Estimated by a model fitted to DFT

Calculations on a defect pair of gallium-site indium and the vanadium interstitial in wurtzite GaN with surrogate hybrid DFT (HSE06) yield a complex binding energy (energy released on pairing) for Fermi energy at the conduction band edge of 0.18 eV.

Calculations on a defect pair of tungsten-site scandium and the lithium interstitial (Sc_W–Liᵢ) in 2H-WSe₂ (P6₃/mmc) with ML-estimated hybrid DFT (HSE06) (remark: shallow levels aren't counted) yield an acceptor ionization energy (0/-) of 0.3 eV.

Calculations on interstitial Fe next to interstitial O in ZnTe (F-43m) with ML-hybrid DFT (HSE06) yield a complex binding energy (energy released on pairing) for neutral defects of 0.3 eV.

Calculations on C on N's site next to Si on B's site in h-BN (P63/mmc) with surrogate hybrid DFT (HSE06) yield a complex binding energy (energy released on pairing) for Fermi energy at the conduction band edge of -0.38 eV.

With ML-DFT (r2SCAN), we obtain for Cu migration by the interstitial mechanism in SiO2 (P3221) (α-quartz, charge -1) a migration barrier of 0.22 eV.

Calculations on a defect pair of antimony on a lattice site and zinc on a lattice site (Sb_Si–Zn_Si) in Si-I with ML-estimated hybrid DFT (HSE06) yield a complex binding energy (energy released on pairing) for neutral defects of 1.69 eV.

With ML-predicted hybrid DFT (HSE06), we obtain for a defect pair of aluminum-site gallium and the vanadium interstitial in sapphire (Al₂O₃) a complex binding energy (energy released on pairing) for Ga_Al²⁻ + vanadiumᵢ⁰ -> (Ga_Al–vanadiumᵢ)²⁻ of 1.38 eV.

Calculations on As on O's site next to interstitial K in HfZrO4 (Pc) (an ordered alloy) with ML-predicted hybrid DFT (HSE06) (remark: shallow levels aren't counted) yield a transition level (4+/2+) above Ev of 2.02 eV.

With ML-DFT (r2SCAN), we obtain for chromium interstitial migration in SnO (P4/nmm) (tetragonal, charge state 0) a migration barrier of 0.85 eV.

With ML-predicted hybrid DFT (HSE06), we obtain for a defect pair of hafnium-site arsenic and the hydrogen interstitial (As_Hf–Hᵢ) in monoclinic HfO₂ (remark: shallow levels aren't counted) a transition level (2-/4-) above Ev of 5.14 eV.

With ML-predicted hybrid DFT (HSE06), we obtain for a defect pair of silicon-site aluminum and silicon-site calcium (Al_Si–Ca_Si) in β-Si₃N₄ (P6₃/m) (remark: shallow levels aren't counted) a double acceptor level (-/2-) below Ec of 3.93 eV.

Calculations on Mg on In's site next to Na on Ga's site in InGaZnO4 (P2/m) (an ordered alloy) with surrogate hybrid DFT (HSE06) yield a complex binding energy (energy released on pairing) for neutral defects of 0.66 eV.

Calculations on a defect pair of germanium-site molybdenum and oxygen-site nitrogen (Mo_Ge–N_O) in alpha-quartz GeO₂ with surrogate hybrid DFT (HSE06) yield a complex binding energy (energy released on pairing) for Mo_Ge⁰ + N_O⁰ -> (Mo_Ge–N_O)⁰ of 1.41 eV.

Calculations on Hf on Ti's site next to N on O's site in rutile TiO2 (P42/mnm) with ML-estimated hybrid DFT (HSE06) (remark: shallow levels aren't counted) yield a transition level (7+/5+) above Ev of 0.68 eV.

With ML-predicted hybrid DFT (HSE06), we obtain for interstitial Cu next to interstitial H in cubic BAs (F-43m) (remark: shallow levels aren't counted) a donor ionization energy (+/0) of 1.73 eV.

With estimated hybrid DFT (HSE06), we obtain for a defect pair of oxygen-site carbon and gallium-site yttrium (C_O–Y_Ga) in beta-Ga₂O₃ a complex binding energy (energy released on pairing) for Fermi energy at mid-gap of -0.36 eV.